Estimates, from a fitted model

Columns: ML-estimated elastic constant C11 [GPa]; ML-estimated Debye temperature [K]
PdCr2O4 269 470
CdHg 74 120
HfCu4.5Ag0.5 216 310
RbCl0.8F0.2 37.7 180
Zr3Al2N6 366 650
Ca3CoSb2O9 228 500
LaFe4Si12 289 670
Co(HS)2 65 280
Ho2NiH6 157 410
HoS4P 82 270